ML-r2SCAN+rVV10 predicts that Nb1 Se4 Ta1 Te4 in P4/mcc, No. 124 has a G-modulus of 20.1 GPa.